At the ML-r²SCAN+U level, Ca₁₀Sc₅Ga₁₂Co₅O₁₈ (C2/m, #12) shows an estimated electronic band gap of 0.0 eV.

At the ML-r²SCAN+rVV10 level, RbGaTeSe (Fmmm, #69) shows an estimated electronic band gap of 1.9 eV.

At the ML-DFT (r2SCAN) level, Y₆Cu₅Si₄ (Immm, #71) shows an estimated electronic band gap of 0.0 eV.

According to ML-DFT (r2SCAN), BaCoAl₂ (Cmcm, #63) has an estimated electronic band gap of 0.0 eV.